Approximate values from a learned model (not calculations)

Calculations on Sc3Ru2Ge3(111) in Cmcm with ML-r2SCAN yield a surface energy of 1.46 J/m².